Compound & Space group & System & Functional & E$_{vac}$ − E$_{VBM}$ [eV] \\
\hline
MnGeO4 & Pmmm & (001) surface & ML-r2SCAN meta-GGA & 7.57 \\
Ca$_7$Cu$_8$NiO$_{16}$ & Fmm2 & (001) surface plane & ML-r²SCAN+U+rVV10 & 4.04 \\